Machine-learning estimates, not calculations

## Si-I, Nb occupying one Si site immediately neighbouring one Si atom in an interstitial position
estimated HSE06 results
binding energy (positive if they attract) (between neutral defects): 1.42 eV